Machine-learning estimates, not calculations

Cu (100)/FeNi3 (100); surrogate r2SCAN+rVV10; interface separation energy: 4.7 J m⁻²
Co2MnGa (100)/Pb2ZrTiO6 (100) [perovskite (110)]; surrogate r2SCAN+rVV10 (remark: this method failed a lab check: work of separation); interface separation energy: 2.1 J m⁻²
Mo (110)/Ti2O3 (0001); surrogate r2SCAN+rVV10; interface separation energy: 2.3 J m⁻²
Ag (111)/AlF3 (10-14); surrogate r2SCAN+rVV10 (remark: this method failed a lab check: work of separation); interface separation energy: 0.3 J m⁻²
P63/mmc Ru(0001) on P-3m1 SrMg2Sb2(0001); surrogate r2SCAN+rVV10 (remark: this method failed a lab check: work of separation); interface separation energy: 2.2 J m⁻²
Au (111)/Na3OCl (100); surrogate r2SCAN+rVV10 (remark: this method failed a lab check: work of separation); interface separation energy: 0.9 J m⁻²
Pd2Si (10-10)/Ir (110); surrogate r2SCAN+rVV10; interface separation energy: 4.2 J m⁻²
AuZn (110)/Nb2AlC (10-10); surrogate r2SCAN+rVV10; interface separation energy: 2.3 J m⁻²
I4/mmm Pa(110) on P21/m HfSe3(001); surrogate r2SCAN+rVV10 (remark: this method failed a lab check: work of separation); interface separation energy: 2.2 J m⁻²
TiSi (110)/Ir3Ge7 (110); surrogate r2SCAN+rVV10; interface separation energy: 2.6 J m⁻²
Th (100)/AlGa3N4 (010) [wurtzite (11-20)]; surrogate r2SCAN+rVV10 (remark: this method failed a lab check: work of separation); interface separation energy: 2.5 J m⁻²
TiB2 (10-11)/WB2 (0001); surrogate r2SCAN+rVV10; interface separation energy: 5.3 J m⁻²
ThTe (100)/Ag (100); surrogate r2SCAN+rVV10; interface separation energy: 2.5 J m⁻²
Fd-3m ZnAl2O4(110) on Pnma LaLuO3(001); surrogate r2SCAN+rVV10; interface separation energy: 2.6 J m⁻²
Cu3TaTe4 (110)/GaSb (110); surrogate r2SCAN+rVV10; interface separation energy: 0.6 J m⁻²
Fd-3m LaMg2(110) on Fm-3m HfO2(111); surrogate r2SCAN+rVV10 (remark: this method failed a lab check: work of separation); interface separation energy: 1.3 J m⁻²
TaN (11-20) [P-6m2]/RbI (110); surrogate r2SCAN+rVV10 (remark: this method failed a lab check: work of separation); interface separation energy: 0.7 J m⁻²
Re (10-10)/Hf (10-10); surrogate r2SCAN+rVV10; interface separation energy: 5.1 J m⁻²
SrGa4 (112)/Ga4GeO8 (001); surrogate r2SCAN+rVV10 (remark: this method failed a lab check: work of separation); interface separation energy: 1.3 J m⁻²
YZn (110)/CoGa (111); surrogate r2SCAN+rVV10; interface separation energy: 3.7 J m⁻²
Sr2Ru3O10 (10-1)/MgSe (100); surrogate r2SCAN+rVV10 (remark: this method failed a lab check: work of separation); interface separation energy: 1.1 J m⁻²
Mg (0001)/Ti5Se4 (110); surrogate r2SCAN+rVV10; interface separation energy: 0.8 J m⁻²
Fm-3m TaN(100) on P6/mmm TiB2(10-12); surrogate r2SCAN+rVV10; interface separation energy: 4.5 J m⁻²
LaGa2 (0001)/Mg2Si (111); surrogate r2SCAN+rVV10 (remark: this method failed a lab check: work of separation); interface separation energy: 1.8 J m⁻²
Ir (100)/SrY2O4 (001); surrogate r2SCAN+rVV10 (remark: this method failed a lab check: work of separation); interface separation energy: 1.9 J m⁻²
Pd4S (110)/PtGe (011); surrogate r2SCAN+rVV10; interface separation energy: 3.2 J m⁻²
interface between Zn (0001) and GaN (10−10); surrogate r2SCAN+rVV10 (remark: this method failed its lab check); work of interfacial separation per unit area: 1.3 J m⁻²
I-42d CuGaSe2(101) on P63/mmc InGaO3(11-20); surrogate r2SCAN+rVV10; interface separation energy: 1.1 J m⁻²
CoCr2O4 (100)/RuS2 (100); surrogate r2SCAN+rVV10; interface separation energy: 1.6 J m⁻²
RhTe (10-11)/CaH2 (001); surrogate r2SCAN+rVV10 (remark: this method failed a lab check: work of separation); interface separation energy: 1.1 J m⁻²
Pm-3m HoRh(110) on F-43m LiZnN(110); surrogate r2SCAN+rVV10 (remark: this method failed a lab check: work of separation); interface separation energy: 2.9 J m⁻²
BiCuS2 (001)/CsO (010); surrogate r2SCAN+rVV10; interface separation energy: 0.5 J m⁻²